HgPbK2O4 (P2/m, #10) | ML-DFT (r2SCAN) | predicted gap slope with log volume -1.94 eV
HC3BrClO (P1, #1) | ML-r²SCAN+rVV10 | elastic constant (C11) 28 GPa